Surrogate-model predictions

With estimated r2SCAN+rVV10, we obtain for a film of monoclinic YTaO$_{4}$(001) on cubic SrMnO$_{3}$(100) an interfacial work of separation of 2.26 J m-2.
With estimated r2SCAN+rVV10, we obtain for a film of monoclinic Pd$_{5}$B$_{2}$(100) on cubic Ir(111) an interfacial work of separation of 3.93 J m-2.
Calculations on a film of hexagonal Nb$_{5}$N$_{6}$(0001) on c-BN(111)B with estimated r2SCAN+rVV10 (remark: this method failed a lab check: work of separation) yield an interfacial work of separation of 3.81 J m-2.
Calculations on a film of orthorhombic Sb$_{2}$Se$_{3}$(100) on cubic KZnF$_{3}$(100) with estimated r2SCAN+rVV10 yield an interfacial work of separation of 0.38 J m-2.
With estimated r2SCAN+rVV10, we obtain for Ba(110) on HfO$_{2}$(110) (polar orthorhombic hafnia type) (remark: this method failed a lab check: a work of adhesion's change between two substrates) an interfacial work of separation of 1.15 J m-2.
With estimated r2SCAN+rVV10, we obtain for a film of trigonal Ag$_{2}$F(01-11) on α-MoB(001) an interfacial work of separation of 2.23 J m-2.
With estimated r2SCAN+rVV10, we obtain for a film of cubic NbO(100) on hexagonal Zr$_{3}$Al$_{3}$C$_{5}$(0001) an interfacial work of separation of 3.2 J m-2.
With estimated r2SCAN+rVV10, we obtain for a film of L12 VRh$_{3}$(100) on hexagonal Zr(10-10) an interfacial work of separation of 4.99 J m-2.
With estimated r2SCAN+rVV10, we obtain for a film of rutile RuO$_{2}$(110) on β′-TaRu(101) an interfacial work of separation of 4.32 J m-2.
With estimated r2SCAN+rVV10, we obtain for I41md NbP(101) on F-43m GaN(100) (remark: this method failed a lab check: work of separation) an interfacial work of separation of 3.56 J m-2.
With estimated r2SCAN+rVV10, we obtain for a film of tetragonal FePt(101) on trigonal BaMg$_{2}$Sb$_{2}$(10-11) (remark: this method failed a lab check: work of separation) an interfacial work of separation of 1.51 J m-2.
With estimated r2SCAN+rVV10, we obtain for P63/mmc CuS(0001) on Pm-3m TiIr3(111) an interfacial work of separation of 2.51 J m-2.
Calculations on a film of hcp Tl(10-10) on bcc Na(110) with estimated r2SCAN+rVV10 yield an interfacial work of separation of 0.8 J m-2.
Calculations on a film of α-MoB(001) on cubic Ti$_{2}$C(100) with estimated r2SCAN+rVV10 yield an interfacial work of separation of 4.85 J m-2.
Calculations on a film of D03 Fe$_{3}$Si(110) on tetragonal CuGaSe$_{2}$(101) with estimated r2SCAN+rVV10 (remark: this method failed a lab check: work of separation) yield an interfacial work of separation of 1.64 J m-2.
Calculations on a film of fcc Ac(100) on monoclinic MoO$_{2}$(010) with estimated r2SCAN+rVV10 yield an interfacial work of separation of 2.76 J m-2.